compound & symmetry & theory & result \\
\hline
Sr7H12Br2 & P-6, no. 174 & ML-DFT-r2SCAN & electronic contribution to the dielectric constant from r2SCAN 3.7 \\
Cs9Rb3Ni4O8 & C2, no. 5 & ML-r2SCAN+rVV10 and HSE06 & ion-clamped dielectric constant 3.5 \\
In2TeS4 & I4/m, no. 87 & ML-DFT-r2SCAN & electronic contribution to the dielectric constant from r2SCAN 7.2 \\
Li2BeGeSe4 & I-4, no. 82 & ML-r2SCANh & ion-clamped dielectric constant 5.2 \\
MnZn(TeO3)2 & C2/c & ML-r2SCAN and r2SCAN+rVV10 & ion-clamped dielectric constant 4.2 \\
MgCdS2 & P-4m2, no. 115 & ML-DFT-r2SCAN & electronic contribution to the dielectric constant from r2SCAN 4.5 \\
La2BiAl3O9 & P-3c1 & ML-DFT-HSE06 & ion-clamped dielectric constant 4.5 \\
LaNd3Se6 & P21/m, no. 11 & ML-DFT-HSE06 & ion-clamped dielectric constant 7.0 \\
KBa4Sb3O & I4/mcm, no. 140 & ML-DFT-HSE06 & ion-clamped dielectric constant 6.7 \\
ZnSnPCl3O4 & Pm, no. 6 & ML-DFT-r2SCAN & ion-clamped dielectric constant 3.0 \\
ScSbTe3 & Pnma, no. 62 & ML-HSE06, on the structure from r2SCAN+rVV10 & high-frequency dielectric constant (HSE06) 12 \\
PdCdF6 & R-3, no. 148 & ML-r2SCAN and HSE06 & ion-clamped dielectric constant 2.9 \\
LaAgOSe & P4/nmm, no. 129 & ML-DFT-HSE06 & ion-clamped dielectric constant 6.3 \\
SbYO2(O2) & Cm, no. 8 & ML-HSE06, on the structure from r2SCAN & high-frequency dielectric constant (HSE06) 3.7 \\
CaNb2O6 & P-31m, no. 162 & ML-DFT-r2SCAN & ion-clamped dielectric constant 4.3 \\
Ba2HoRuO6 & Fm-3m, no. 225 & ML-DFT-HSE06 & ion-clamped dielectric constant 5.1 \\
ZnTa2O6 & P-31m, no. 162 & ML-DFT-HSE06 & ion-clamped dielectric constant 4.5 \\
RbC4N2H4Cl3 & C2/c, no. 15 & ML-DFT-HSE06 & ion-clamped dielectric constant 2.7 \\
Ca5OSe4 & Cmc21 & ML-DFT-r2SCAN & electronic contribution to the dielectric constant from r2SCAN 4.7 \\
Ag2P8O & Pm, no. 6 & ML-DFT-r2SCAN & ion-clamped dielectric constant 9 \\
Na7O2At3 & I4/mmm, no. 139 & ML-HSE06, on the structure from r2SCAN+U & ion-clamped dielectric constant 3.5 \\
Ba2CuH4Cl & Ama2, no. 40 & ML-DFT-r2SCAN & ion-clamped dielectric constant 4.3 \\
La2CoSnO6 & P21/c, no. 14 & ML-r2SCAN+U and HSE06 & ion-clamped dielectric constant 4.4 \\
Sr2ZnS3 & P-3m1, no. 164 & ML-r2SCAN and r2SCAN+rVV10 & ion-clamped dielectric constant 4.9 \\